Ca7Zn4Ga2Au9 (space group #15), (110) slab by ML-DFT-r2SCAN -> specific surface energy 0.8 J/m²
BaSrGa4P2O13 (space group #26) by ML-DFT-r2SCAN -> static relative permittivity 8
ClIr9Zn2 (space group #123) by ML-DFT-r2SCAN -> ħω_p 4.3 eV
orthorhombic Ti9Se2(010) on an orthorhombic Ag3PS4(110) substrate by ML-r²SCAN+rVV10 with HSE06 band edges (remark: this method failed a lab check) -> n-SBH 1.0 eV